Estimated by a model fitted to DFT

[ML-estimated r²SCAN+rVV10] PrCd (111) [Pm-3m]/B13C2 (0001) [R-3m]: work of separation = 3.84 J/m²